Values estimated by a neural network for possibly hypothetical materials:

With ML-r²SCAN, we obtain for DyPd7Au4 in P-1, no. 2 (remark: 4f levels left out) a predicted band gap of 0.0 eV.
With ML-r²SCAN, we obtain for Ag2CuTa4O12 in C2/c, no. 15 a formation energy from the elements of -2.4 eV/atom.
With ML-r2SCAN+rVV10, we obtain for hexagonal Ti (10-10)/cubic PbS (100) (remark: this method failed a lab check) an interfacial work of separation of 2.9 J/m².
Calculations on the (001) surface of LiFeAs2O7 in P-1, no. 2 with ML-r²SCAN yield an ionization potential (IP) of 7.4 eV.
Calculations on CaSnN2 in R-3m with ML-r2SCAN+rVV10 yield a bulk elastic modulus of 163 GPa.
With ML-r²SCAN, we obtain for Nd2Co3Ga9 in Cmcm, no. 63 a Drude plasma frequency of 2.6 eV.
With ML-r2SCAN with HSE06's shift, we obtain for amorphous Sb21Se56Te14S9 (remark: a learned potential made the glass; this method failed a lab check) a predicted band gap energy by the Tauc method of 1.0 eV.
With ML-r2SCAN+rVV10, we obtain for MgMo3S4 in P1, no. 1 (remark: without LO-TO splitting) a top zone-centre optical mode of 434 1/cm.